We used a machine-learned model to estimate what the named method would give for every value below; these are not calculations or measurements. Some random noise has been added.

Based on surrogate r2SCAN+rVV10, the work of separation for the Ag(001)/C49-type TiSi2(111) stack with 0.23 ML of S between the layers (remark: this method has passed no lab check, and failed one on pairs that react) is estimated at 1.3 J/m².
System: CoAl(110) deposited over Cl at 3.8 atoms per nm² on MgO(001) (rock salt structure) (remark: this method failed a lab check: a work of adhesion's change between two substrates); functional: surrogate r2SCAN+rVV10; relaxed separation work (lower of the values for leaving the impurity on the film or on the substrate): 0.5 J/m².
Next is Cr(110) on Ta2O5(111) (B-type pentoxide structure) with C at a dose of 8.0e14 cm^-2 between them (remark: this method failed a lab check: a work of adhesion's change between two substrates), where surrogate r2SCAN+rVV10 puts the relaxed work of separation (impurity left on the energetically preferred surface) at about 0.35 J/m².
The surrogate r2SCAN data give the relaxed work of separation (impurity left on the energetically preferred surface) for Nb(110) on PtCoO2(01-12) (delafossite structure) with B at a dose of 1.4e15 cm^-2 where the two meet (remark: not checked against measurements) as 2.1 J/m².
In this work, the work of separation after relaxation for HfO2(110) (polar orthorhombic hafnia structure) covered first with H at an areal density of 6.2 nm^-2 and then with TiAl(101) (remark: this method failed a lab check: a work of adhesion's change between two substrates) at the surrogate r2SCAN+rVV10 level is 1.51 J/m2.
Evaluating the relaxed separation work (lower of the values for leaving the impurity on the film or on the substrate) for Sc2O3(110) (bixbyite structure) covered first with B at a dose of 8.8e14 cm^-2 and then with Rh(001) (remark: this method failed a lab check: a work of adhesion's change between two substrates) with surrogate r2SCAN+rVV10 gives about 2.3 J/m².
Going by surrogate r2SCAN, the relaxed work of separation (impurity left on the energetically preferred surface) for Bi(0001) on TaN(10-10) (tungsten carbide structure) with 8.9 Si atoms per square nanometre between them (remark: not checked against measurements) should be 0.40 J/m2.
What does surrogate r2SCAN+rVV10 give for the work of separation (relaxed, with the impurity staying on whichever surface gives the lower energy) of the interface between Ni(001) and N-ended ε-TaN-type TaN(11-21) containing Zr at an areal density of 1.9 nm^-2 (remark: this method has passed no lab check, and failed one on pairs that react)? 3.8 J/m2.
For the work of separation (relaxed separated slabs minus the joined interface, per unit area, with the impurity on its preferred side) for Bi(0001) deposited over a sheet density of 8.7e14 Cl atoms per cm² on MgB-ended MgB2(10-14) (aluminium diboride structure) (remark: not checked against measurements), the surrogate r2SCAN value is 0.1 J/m².
The surrogate r2SCAN functional places the relaxed adhesion energy (work per area to split the interface, minimized over which surface keeps the impurity) for wurtzite-type ZnO(10-10) coated with Sb(0001), with Cr at a dose of 1.1e15 cm^-2 at the boundary (remark: not checked against measurements) at about 1.3 J/m².
System: an interface holding Cl at 2.1 atoms per nm² between Pt3Sn(111) and TiC(001) (rock salt structure) (remark: this method has passed no lab check, and failed one on pairs that react); functional: surrogate r2SCAN+rVV10; interfacial work of separation: 1.28 J/m2.
System: Hf-ended aluminium diboride-type HfB2(0001) coated with Zr(0001), with P at 3/4 monolayer coverage at the boundary (remark: this method has passed no lab check, and failed one on pairs that react); functional: surrogate r2SCAN+rVV10; relaxed work of separation (impurity left on the energetically preferred surface): about 3.5 J/m2.
The surrogate r2SCAN+rVV10 data give the work of separation (relaxed separated slabs minus the joined interface, per unit area, with the impurity on its preferred side) for RuAl(110) in contact with NbB(111) (CrB structure) across an interface containing O impurities at 8.1e14 cm⁻² (remark: this method has passed no lab check, and failed one on pairs that react) as 2.31 J/m².
If you need the relaxed film-substrate work of separation for NiAl(110) in contact with antifluorite-type Li2O(110) across an interface containing F at a dose of 1.4e15 cm^-2 (remark: not checked against measurements), surrogate r2SCAN gives 0.91 J/m².
